Estimated by a model fitted to DFT

Compound & Theory & Ideal work of separation (W$_{sep}$) [J m-2] \\
\hline
hexagonal zirconium diboride (0001) covered by hexagonal Hf$_{5}$Si$_{3}$(10$\bar{1}$0) & ML-predicted r²SCAN+rVV10 & 5.36 \\
monoclinic indium tantalate (010) covered by cubic hafnium oxide (110) & ML-predicted r²SCAN+rVV10 & 1.76 \\